crystal  space group  system  functional  remark  result
TlIn5S8(010) surface  C2/m, no. 12  -  ML-r2SCAN+rVV10  -  ionization energy 6.23 eV
Er2SnBiPt2  Cm, no. 8  interchange of one Pt atom and one Sn atom, charge: 0  ML-r2SCAN  -  energy cost of swapping two nearby atoms 3.09 eV
non-crystalline Si0.72P0.28O0.44N1.13  -  -  ML-r2SCAN with HSE06's shift  a learned potential made the glass; this method failed a lab check  predicted optical band gap Eg from the Tauc plot 4.82 eV
LiSr2IrO6  P1  -  ML-r2SCAN  -  ρ(300 K) 144 μΩ-cm
LaNiAsH(101) surface  P4/nmm, no. 129  -  ML-r2SCAN  -  surface energy per unit area 0.98 J/m^2
In0.9375Al0.0625As0.875Sb0.125/Al0.875Ga0.125As0.4375Sb0.5625 on InP(001)  -  -  ML-HSE06 + SOC  this method failed a lab check  valence band offset ΔEv (positive if lower in Al0.875Ga0.125As0.4375Sb0.5625) 0.19 eV
YCu10Zn2  Fmmm  (111) surface  ML-r2SCAN  -  surface energy per unit area 1.53 J/m^2
Sr3TlAg6GeF29  Pnma, no. 62  -  ML-HSE06  -  predicted E_gap 1.96 eV
SrCaNb2O6  Pmn21, no. 31  -  ML-r2SCAN  -  formation energy from the elements -3.09 eV/atom
Pd8Sb2P  C2/m  -  ML-r2SCAN  -  plasma energy ħω_p (r2SCAN) 4.16 eV
P63/mmc CrSb(0001) on R-3m MgB9N(0001)  -  -  ML-r2SCAN+rVV10 with HSE06 band edges  this method failed a lab check  electron injection barrier 1.05 eV
I-4 Zr3Te(100) on Ibam SiSe2(010)  -  -  ML-r2SCAN+rVV10 with HSE06 band edges  this method failed a lab check  electron injection barrier 1.12 eV
ZnSi2Se2S  P63/m  -  ML-G0W0 with spin-orbit coupling  -  predicted E_gap 2.35 eV
film of orthorhombic RuB2(100) on orthorhombic AgCu2PS4(010)  -  -  ML-r2SCAN+rVV10 with HSE06 band edges  this method failed a lab check  electron injection barrier 1.60 eV
SiO2/HfO2 (amorphous, oxide dipole layer with Ga/Th = 75/25)  -  -  ML-r2SCAN  a learned potential made the glass; this method failed a lab check; the HfO2 is largely crystalline  threshold voltage shift 0.017 V
BaNd2O4  Pnma, no. 62  -  ML-HSE06  -  static εr 23.6